Machine-learning estimates, not calculations

Q: What does ML-HSE06 give for I at an O site paired with W on the Hf site in monoclinic HfO2?
A: The binding energy at E_F = mid-gap is 0.23 eV.

Q: What does ML-predicted HSE06 give for an antimony atom occupying a silicon site beside sulfur on the carbon site in 4H-SiC?
A: The binding energy (Fermi level at the conduction band's bottom) is 0.65 eV.

Q: What does surrogate HSE06 give for the 1NN complex of a single Ba atom replacing Al with the H_i defect in α-Al2O3 (remark: shallow levels aren't counted)?
A: The E_C − ε(0/-2) is 1.97 eV.

Task: estimate the estimated HSE06 result for C replacing a Zr atom paired with F substituting for O in monoclinic ZrO2 (P21/c) (remark: shallow levels aren't counted).
Answer: -3/-4 level, VBM-referenced 5.17 eV

Q: What does ML-estimated HSE06 give for the Lu_Ga-Se_N pair in wurtzite GaN?
A: The binding energy for Lu_Ga(0) + Se_N(+1) → Lu_Ga–Se_N(+1) is -0.19 eV.